# Neural-network predictions for possibly hypothetical materials (not calculations)

With ML-r2SCAN+U, we obtain for the (116) surface plane of Rb₂MgS₂ in I4/mmm, #139 an IP of 3.8 eV.
Calculations on the (11-20) surface of Sr6Te2SeO3 in P63 with ML-r2SCAN+rVV10 yield an IP of 3.6 eV.
With ML-HSE06 hybrid DFT, we obtain for the (101̄4) surface plane of CaGd₂As₂O₇ in R32, #155 (from the bulk band edges) an IP of 5.9 eV.
With ML-r2SCAN+rVV10, we obtain for Sr₂Bi₂Te₅ in I4₁/a, #88 an isotopically pure average lattice thermal conductivity at 300 K (r2SCAN, BTE) of 0.8 W/m·K.
Calculations on the V(In) defect in In₇AlAs₈ in F4̄3m, #216 (in the growth regime where the defect forms most readily) with ML-r2SCAN+rVV10 with HSE06 band edges (remark: further charges may be stable) yield an energy of defect formation with the Fermi level at the gap centre of 2.4 eV.
Calculations on LiBa₂Rh in R3m, #160 with ML-r2SCAN meta-GGA yield an electrical resistivity at 300 K of 45 μΩ·cm.
With an ML model of a dielectric-dependent hybrid + SOC, we obtain for the interface of β-Al₁.₂₅In₀.₅Ga₀.₂₅O₃ with β-Al₀.₂₅In₀.₂₅Ga₁.₅O₃, strained to β-Al₀.₇₅In₀.₅Ga₀.₇₅O₃ (010) (remark: this method failed a lab check) a VBM of β-Al₁.₂₅In₀.₅Ga₀.₂₅O₃ relative to β-Al₀.₂₅In₀.₂₅Ga₁.₅O₃ of -0.2 eV.
Calculations on Cd₃BeS₄ in P4̄3m, #215 with ML-r2SCAN+rVV10 (remark: without LO-TO splitting) yield a highest optical phonon frequency at Γ of 459 1/cm.
Calculations on the C(O) defect in Tl₂O₂ in P6̄2m, #189 with ML-HSE06 hybrid DFT (remark: further charges may be stable) yield a charge-state transition level (+1/0) referenced to the VBM of 1.0 eV.
With ML-r2SCAN meta-GGA, we obtain for NiRh₄CuIn₂ in P4/mmm, #123 a G of 70 GPa.
Calculations on amorphous Hf47Fe37P16 oxide with ML-r2SCAN+rVV10 (remark: a learned potential made the glass) yield a formation energy of -3.0 eV/atom.
Calculations on La3N2H3 in R-3m with ML-HSE06 hybrid DFT yield an estimated bandgap energy of 1.3 eV.
Calculations on Sr₃PtSb₂ in Pnma, #62 with ML-r2SCAN+rVV10 (remark: without LO-TO splitting) yield a highest optical phonon frequency at Γ of 172 1/cm.
Calculations on Ca₂Pd₄GeAs₃ in P4̄m2, #115 with ML-r2SCAN meta-GGA yield a G of 23 GPa.
Calculations on the crystalline Zr₃TiN₄–a-HfSiO₄ interface with ML-r2SCAN meta-GGA (remark: a learned potential made the glass) yield a rigid work of separation of 1.4 J/m2.
Calculations on amorphous Si0.6Nb0.4O2.2 on 4H-SiC with ML-r2SCAN with hybrid band edges (remark: a learned potential made the glass; this method failed a lab check) yield a CBO (Si₀.₆Nb₀.₄O₂.₂ relative to 4H-SiC) of 0.7 eV.
Calculations on Hf3NbN4 in I4/mmm with ML-r2SCAN, quasi-harmonic to first order yield a mean linear thermal expansion coefficient at 300 K from r2SCAN of 7 ×10⁻⁶ K⁻¹.
With ML-r2SCAN meta-GGA, we obtain for the (011) surface plane of TaNbWZn in Pnnm, #58 a work function Φ of 4.1 eV.
Calculations on the V(Se)× defect in Ag₂BeSiSe₄ in I4̄, #82 (Se-rich growth conditions) with ML-r2SCAN meta-GGA yield a formation enthalpy of 2.4 eV.
Calculations on amorphous La43Ta41Al12Si4 oxide with ML-r2SCAN+rVV10 (remark: a learned potential made the glass) yield a Young's modulus (Y) of 88 GPa.
With ML-r2SCAN with HSE06 band edges, we obtain for the Si(B) defect in CsBF₄ in Pnma, #62 (remark: further charges may be stable) a charge-state transition level (0/-1) referenced to the VBM of 7.7 eV.
Calculations on SiO₂/HfO₂ (amorphous, oxide dipole layer with Sc/Ti = 50/50) with ML-r2SCAN meta-GGA (remark: a learned potential made the glass; this method failed a lab check; the HfO2 is largely crystalline) yield a threshold voltage shift of -0.07 V.
With ML-HSE06 + SOC, we obtain for Zn0.8125Mg0.1875S0.1875Se0.8125/In0.625Ga0.375P on InP(001) (remark: this method failed a lab check) a CBM of In₀.₆₂₅Ga₀.₃₇₅P relative to Zn₀.₈₁₂₅Mg₀.₁₈₇₅S₀.₁₈₇₅Se₀.₈₁₂₅ of -0.3 eV.
Calculations on the (012) surface plane of C₁₂H₁₁NO₃ in Pc, #7 with ML-r2SCAN meta-GGA yield a surface energy of 0.1 J/m2.
Calculations on the (010) surface of Ba4PtTi2O10 in Cmce (from the bulk band edges) with ML-r2SCAN meta-GGA yield an IP of 3.3 eV.
With ML-r2SCAN+rVV10 with HSE06 band edges, we obtain for an α-W (110)/thorium dioxide (110) Schottky contact (remark: this method failed a lab check) a ΦBn of 1.9 eV.
With ML-r2SCAN meta-GGA, we obtain for Cu₆Ag in Immm, #71 a G of 47 GPa.
Calculations on Pd₅GaTe in P4/mmm, #123 with ML-r2SCAN meta-GGA yield an ωp of 3.6 eV.
Calculations on LiI in P3₂21, #154 with ML-r2SCAN+D4 yield a G of 6 GPa.
With ML-r2SCAN meta-GGA, we obtain for PrNdCd2As2O2 in P21 an electronic contribution to the dielectric constant of 9.
With ML-r2SCAN meta-GGA, we obtain for the (111) surface plane of ScTiPd₆ in P4/mmm, #123 an E_ads(H) from r2SCAN of -0.8 eV.
Calculations on the (001) surface of ThSc4Al3Si4Ag in P2/m with ML-r2SCAN meta-GGA yield a work function Φ of 3.7 eV.